Estimated by a model fitted to DFT

estimated r2SCAN+rVV10 predicts that Al2SiO5(101) covered by Ir(111) (remark: this method failed a lab check: a work of adhesion's change between two substrates) has a work of separation of 0.9 J/m².
estimated r2SCAN+rVV10 predicts that the TaC(100) (Fm-3m)/Nb3Si2(100) (P4/mbm) interface has a work of separation of 3.1 J/m².
estimated r2SCAN+rVV10 predicts that the ZrPtGe(001) (Pnma)/NiGe(101) (Pnma) interface has a work of separation of 3 J/m².
estimated r2SCAN+rVV10 gives the C(111) (Fd-3m)/Ba3In2O6(001) (I4/mmm) interface a work of separation of 0.8 J/m².
estimated r2SCAN+rVV10 gives the SrGa4(101) (I4/mmm)/InP(110) (F-43m) interface (remark: this method failed a lab check: work of separation) a work of separation of 1.2 J/m².
estimated r2SCAN+rVV10 gives BaSO4(100) covered by V(110) (remark: this method failed a lab check: a work of adhesion's change between two substrates) a work of separation of 1 J/m².
estimated r2SCAN+rVV10 predicts that the SrPd2(110) (Fd-3m)/KYS2(10-14) (R-3m) interface (remark: this method failed a lab check: work of separation) has a work of separation of 1.2 J/m².
estimated r2SCAN+rVV10 gives the Ho(0001) (P63/mmc)/TaN(100) (Fm-3m) interface a work of separation of 2.9 J/m².
estimated r2SCAN+rVV10 gives the GeTe(110) (Fm-3m)/Ca2Ta2O7(110) (Fd-3m) interface a work of separation of 0.5 J/m².
estimated r2SCAN+rVV10 predicts that the CoPt(100) (P4/mmm)/AgInO2(11-20) (R-3m) interface (remark: this method failed a lab check: work of separation) has a work of separation of 2.1 J/m².
estimated r2SCAN+rVV10 gives Pmc21 AlGaN2(110) [wurtzite (10-10)] on Pna21 MgSiN2(100) a work of separation of 4.3 J/m².
estimated r2SCAN+rVV10 predicts that R-3 MgPdF6(01-12) on Cmc21 Ge2ON2(010) has a work of separation of 1.1 J/m².